* Al₀.₀₆₂₅Ga₀.₉₃₇₅As₀.₂₅P₀.₇₅/AlAs₁₋ₓPₓ (x = 0.5625) on a (001) GaAs₀.₁₂₅P₀.₈₇₅ substrate: ML-HSE06 + spin-orbit coupling (remark: this method failed a lab check) VBO (first layer relative to the second layer) 0.40 eV
* In₀.₁₈₇₅Al₀.₁₂₅Ga₀.₆₈₇₅P/GaP on a (001) GaAs substrate: ML-HSE06 + spin-orbit coupling (remark: this method failed a lab check) VBO (first layer relative to the second layer) -0.15 eV
* Al₀.₆₈₇₅Ga₀.₃₁₂₅P₀.₈₁₂₅Sb₀.₁₈₇₅/MgS on a (001) ZnS₀.₅Se₀.₅ substrate: ML-HSE06 + spin-orbit coupling (remark: this method failed a lab check) VBO (first layer relative to the second layer) 2.39 eV
* InₓGa₁₋ₓAs (x = 0.875)/MgS₁₋ₓTeₓ (x = 0.375) on a (001) InP substrate: ML-HSE06 + spin-orbit coupling (remark: this method failed a lab check) VBO (first layer relative to the second layer) 0.98 eV